One useful number: NaGeBO4 (space group I-4, no. 82) has an ML-estimated static dielectric constant of 5.9. One useful number: BaMoSe4 has an ML-estimated static dielectric constant of 10.9. One useful number: BaHf0.51Ti0.49O3 has an ML-estimated static dielectric constant of 89. One useful number: BaCu3Zr4O12 has an ML-estimated static dielectric constant of 28.5.